Q: What does ML-r²SCAN give for GaH$_{4}$Na (space group No. 14)?
A: The net magnetization is 0.00 μ_B/atom.

Q: What does ML-r²SCAN give for Ag$_{2}$MgO$_{2}$Se$_{2}$Sr$_{2}$ (space group No. 139)?
A: The stiffness matrix element C$_{11}$ is 144 GPa.